Machine-learning estimates, not calculations

At the ML-HSE06 hybrid DFT level, N on O's site next to P on O's site in α-quartz SiO2 [P3221] shows an Eb (positive = bound) for N_O^{•} + P_O^{•••} ⇌ (N_O-P_O)^{••••} of 2.23 eV.
According to surrogate HSE06 hybrid DFT, an oxygen vacancy paired with a tin dopant on a zirconium site in monoclinic ZrO2 has an Eb (positive = bound) for neutral pair from neutral constituents of 1.98 eV.
According to estimated HSE06 hybrid DFT, Si on N's site next to interstitial Be in wurtzite AlN [P63mc] has an Eb (positive = bound) for Si_N^{•••} + Be_i^{••} ⇌ (Si_N-Be_i)^{•••••} of -1.63 eV.
At the ML-estimated HSE06 hybrid DFT level, Sc on Si's site next to interstitial Li in diamond cubic Si [Fd-3m] shows an Eb (positive = bound) for Sc_Si′ + Li_i^{•} ⇌ (Sc_Si-Li_i)^{×} of 0.72 eV.
At the surrogate HSE06 hybrid DFT level, a chlorine dopant on a nitrogen site paired with a calcium dopant on a boron site in h-BN shows an Eb (positive = bound) for neutral pair from neutral constituents of 4.5 eV.
According to ML-HSE06 hybrid DFT, a nitrogen dopant on an arsenic site paired with a nitrogen dopant on an arsenic site in CuAu-type GaInAs2 (ordered alloy structure) has an Eb (positive = bound) for N_As^{×} + N_As^{×} ⇌ (N_As-N_As)^{×} of -0.19 eV.
At the ML-predicted HSE06 hybrid DFT level, Cd on C's site next to Fe on Si's site in 4H-SiC [P63mc] shows an Eb (positive = bound) for Cd_C^{×} + Fe_Si′ ⇌ (Cd_C-Fe_Si)′ of 1.7 eV.
According to ML-estimated HSE06 hybrid DFT, chlorine in an interstitial position paired with a beryllium dopant on a gallium site in monoclinic Ga2O3 has an Eb (positive = bound) for neutral pair from neutral constituents of 3.02 eV.
At the surrogate HSE06 hybrid DFT level, iron in an interstitial position paired with a tellurium dopant on an oxygen site in ferroelectric orthorhombic HfO2 shows an Eb (positive = bound) for Te_O^{••} + Fe_i^{••} ⇌ (Te_O-Fe_i)^{••••} of 0.08 eV.
According to surrogate HSE06 hybrid DFT, vanadium in an interstitial position paired with a nitrogen vacancy in GaN has an Eb (positive = bound) for V_N^{•} + vanadium_i^{•} ⇌ (V_N-vanadium_i)^{••} of 1.19 eV.
At the ML-predicted HSE06 hybrid DFT level, a lutetium dopant on an indium site paired with a germanium dopant on an indium site in InP shows an Eb (positive = bound) for EF at the VBM of 0.02 eV.
According to ML-predicted HSE06 hybrid DFT, C on N's site next to P on N's site in Si2N2O [Cmc21] has an Eb (positive = bound) for C_N^{×} + P_N^{×} ⇌ (C_N-P_N)^{×} of 0.25 eV.
At the estimated HSE06 hybrid DFT level, Be on Zn's site next to C on O's site in wurtzite ZnO [P63mc] shows an Eb (positive = bound) for Be_Zn^{×} + C_O^{•} ⇌ (Be_Zn-C_O)^{•} of 0.76 eV.
At the ML-predicted HSE06 hybrid DFT level, lithium in an interstitial position paired with a fluorine dopant on an oxygen site in bixbyite In2O3 [Ia-3] shows an Eb (positive = bound) for F_O^{•} + Li_i^{•} ⇌ (F_O-Li_i)^{••} of -0.35 eV.
According to ML-predicted HSE06 hybrid DFT, Mg on Al's site next to Te on O's site in alpha-Al2O3 [R-3c] has an Eb (positive = bound) for Mg_Al^{×} + Te_O^{•••} ⇌ (Mg_Al-Te_O)^{•••} of 2.61 eV.
According to ML-estimated HSE06 hybrid DFT, La on Ga's site next to Na on Zn's site in InGaZnO4 [P2/m] (an ordered alloy) has an Eb (positive = bound) for neutral pair from neutral constituents of 0.36 eV.
At the surrogate HSE06 hybrid DFT level, C on La's site next to interstitial vanadium (V, which isn't a vacancy) in hexagonal La2O3 [P-3m1] shows an Eb (positive = bound) for EF at the CBM of 1.93 eV.
At the ML-estimated HSE06 hybrid DFT level, a selenium dopant on a nitrogen site paired with a phosphorus dopant on a silicon site in beta-Si3N4 shows an Eb (positive = bound) for EF at the CBM of 1.24 eV.
At the surrogate HSE06 hybrid DFT level, beryllium in an interstitial position paired with a silicon dopant on a germanium site in hexagonal GeO2 shows an Eb (positive = bound) for Si_Ge^{×} + Be_i^{×} ⇌ (Si_Ge-Be_i)^{×} of 0.27 eV.
According to ML-estimated HSE06 hybrid DFT, Be on Zr's site next to a vacancy of Hf in HfZrO4 [Pc] (an ordered alloy) has an Eb (positive = bound) for neutral pair from neutral constituents of 1.68 eV.
At the ML-HSE06 hybrid DFT level, a tantalum dopant on a molybdenum site paired with a silicon dopant on a sulfur site in molybdenite (MoS2) [P6_3/mmc] shows an Eb (positive = bound) for Si_S^{×} + Ta_Mo′ + h⁺ ⇌ (Si_S-Ta_Mo)^{×} of 0.23 eV.
At the ML-estimated HSE06 hybrid DFT level, a hafnium dopant on a tin site paired with a carbon dopant on an oxygen site in rutile SnO2 [P4_2/mnm] shows an Eb (positive = bound) for C_O′ + Hf_Sn^{×} ⇌ (C_O-Hf_Sn)′ of -0.43 eV.
According to ML-predicted HSE06 hybrid DFT, N on Sb's site next to Ti on Ga's site in zinc-blende GaSb [F-43m] has an Eb (positive = bound) for neutral pair from neutral constituents of 0.28 eV.
According to ML-predicted HSE06 hybrid DFT, carbon in an interstitial position paired with a cadmium dopant on a copper site in cuprite (Cu2O) has an Eb (positive = bound) for Cd_Cu^{•} + C_i^{×} ⇌ (Cd_Cu-C_i)^{•} of 0.52 eV.
According to surrogate HSE06 hybrid DFT, N on C's site next to Se on C's site in C [Fd-3m] has an Eb (positive = bound) for N_C^{×} + Se_C^{×} ⇌ (N_C-Se_C)^{×} of 2.29 eV.
According to ML-HSE06 hybrid DFT, fluorine in an interstitial position paired with a gallium dopant on a lanthanum site in rhombohedral perovskite AlLaO3 has an Eb (positive = bound) for neutral pair from neutral constituents of 0.7 eV.
At the estimated HSE06 hybrid DFT level, fluorine in an interstitial position paired with a cobalt dopant on a germanium site in zinc blende SiGe [F-43m] (ordered alloy structure) shows an Eb (positive = bound) for Co_Ge′ + F_i′ ⇌ (Co_Ge-F_i)′′ of 0.09 eV.
According to ML-HSE06 hybrid DFT, Cl on Te's site next to S on Te's site in zinc-blende CdTe [F-43m] has an Eb (positive = bound) for neutral pair from neutral constituents of 0.1 eV.
At the ML-predicted HSE06 hybrid DFT level, Ag on Hf's site next to interstitial Na in HfSiO4 [I41/amd] shows an Eb (positive = bound) for Ag_Hf′′ + Na_i^{•} ⇌ (Ag_Hf-Na_i)′ of 1.67 eV.
According to estimated HSE06 hybrid DFT, Fe on Ge's site next to interstitial O in diamond-cubic Ge [Fd-3m] has an Eb (positive = bound) for neutral pair from neutral constituents of 0.42 eV.
According to ML-HSE06 hybrid DFT, fluorine in an interstitial position paired with a silver dopant on a strontium site in antiferrodistortive TiSrO3 has an Eb (positive = bound) for Ag_Sr′ + F_i′ ⇌ (Ag_Sr-F_i)′′ of 0.18 eV.
According to ML-predicted HSE06 hybrid DFT, an aluminum vacancy paired with a lithium dopant on an aluminum site in AlAs has an Eb (positive = bound) for neutral pair from neutral constituents of 0.98 eV.